Compound & Symmetry & Case & Theory & Ionisation energy [eV] \\
\hline
monoclinic C$_{2}$FO$_{4}$RbSn & P2$_{1}$/c, No. 14 & (100) surface plane, from the bulk band edges & ML-HSE06 & 6.14 \\
triclinic Cu$_{3}$K$_{2}$O$_{12}$S$_{4}$ & P$\bar{1}$, No. 2 & (01$\bar{1}$) surface plane, from the bulk band edges & ML-HSE06 & 6.99 \\